# Predictions of a model fitted to DFT for possibly hypothetical materials (not calculations)

At the ML-r2SCAN shifted to the HSE06 gap level, CNaO2 (R-3m, No. 166) shows a refractive index n in the crystallographic c direction at λ = 589 nm of 1.5.